# ML estimates for possibly hypothetical materials (not first-principles results)

BaY3Cr3Te3IrO22 in P2/c / ML-DFT-r2SCAN / ionic permittivity: 9.5
Ba4SbNSe in Cmcm / ML-r2SCAN and r2SCAN+rVV10 / ionic permittivity: 22.3
Cd2Ga4SnO9 in R-3m / ML-r2SCAN and HSE06 / ionic permittivity: 11.3
Rb2Li9MgH8N7 in P-1 / ML-DFT-r2SCAN / ionic permittivity: 7.6
Ba14Sn3As12 in R3 / ML-r2SCAN and r2SCAN+rVV10 / ionic permittivity: 10.5
LaBiO4 in I4_1/a / ML-r2SCAN+U and HSE06 / ionic permittivity: 14.8
half-Heusler ScRhTe / ML-DFT-r2SCAN / ionic permittivity: 5.1
NaTl2InBr4 in P3_221 / ML-r2SCAN and r2SCAN+rVV10 / ionic permittivity: 16.9
SrGaAlO4 in C2 / ML-DFT-r2SCAN / ionic permittivity: 7.0
WSiSe4 in P-3m1 / ML-r2SCAN and r2SCAN+rVV10 / ionic permittivity: 0.448
BaCaSeS in R3m / ML-r2SCAN and r2SCAN+rVV10 / ionic permittivity: 6.9
BaCrGeO6 in P4_2nm / ML-r2SCAN and PBEsol+U / ionic permittivity: 16.6
Mg2Al2Te5 in P-3m1 / ML-r2SCAN and r2SCAN+rVV10 / ionic permittivity: 4.52
As2Te2Se in R3m / ML-r2SCAN and r2SCAN+rVV10 / ionic permittivity: 160
BiSr2SbSe6 in R3 / ML-DFT-r2SCAN / ionic permittivity: 16.3
AgHg2ScSe4 in I-42m / ML-r2SCAN and r2SCAN+rVV10 / ionic permittivity: 7.8
AlAsO3 in Pnma / ML-r2SCAN+U and HSE06 / ionic permittivity: 17.9
Mn3ZrO8 in P63mc / ML-r2SCAN+U and HSE06 / ionic permittivity: 9.5
U2O(NO4)2 in Cmce / ML-r2SCAN+U and HSE06 / ionic permittivity: 5.2
ErVTeO6 in P-31c / ML-r2SCAN+U and HSE06 / ionic permittivity: 19.0
C15H14O4 in P-1 / ML-DFT-r2SCAN / ionic permittivity: 0.89
Ca8Si15As15P in P2_1/c / ML-r2SCAN and r2SCAN+rVV10 / ionic permittivity: 4.7
seleninyl fluoride in P2_1 / ML-DFT-r2SCAN / ionic permittivity: 3.34
FrRbAu4P2 in I-4m2 / ML-r2SCAN and r2SCAN+rVV10 / ionic permittivity: 3.43